Li₃AuBi₄ (P6̄2m, #189) / ML-r2SCAN / shear modulus G: 9.6 GPa
NaZn₃Cu₂P₅O₁₈ (C2, #5) / ML-r2SCAN / shear modulus G: 41.8 GPa
KLiAl₂Te₄ (P4/mcc, #124) / ML-r2SCAN / shear modulus G: 12.9 GPa
Ag₅Au₇ (C2/m, #12) / ML-r2SCAN / shear modulus G: 27.5 GPa
NaMgIrH₄ (P2₁/m, #11) / ML-r2SCAN / shear modulus G: 20.7 GPa
Ca4LaAsSe4 (I4/m) / ML-r²SCAN+rVV10 / shear modulus G: 37.3 GPa
CsLa₈Au₂Sb₂As₅Te₂ (R3̄m, #166) / ML-r²SCAN+rVV10 / shear modulus G: 29.1 GPa
CaLaMgTaO₆ (Pc, #7) / ML-r2SCAN / shear modulus G: 83 GPa
Ba₁₅CeZr₄Ti₁₂O₄₈ (Cm, #8) / ML-r2SCAN / shear modulus G: 81 GPa
TiGa₄ (P4/mcc, #124) / ML-r²SCAN+rVV10 / shear modulus G: 59 GPa
BiRh₃Te₂ (Cmcm, #63) / ML-r²SCAN+rVV10 / shear modulus G: 46.9 GPa
CaRh₆GeAs₃ (P6̄m2, #187) / ML-r2SCAN / shear modulus G: 72 GPa